Machine-learning estimates, not calculations

Q: What does surrogate r2SCAN+rVV10 give for Pt3Sn(111) bonded to anatase-type TiO2(001) (remark: this method failed a lab check: a work of adhesion's change between two substrates)?
A: The work of separation (WoS) is 0.89 J m⁻².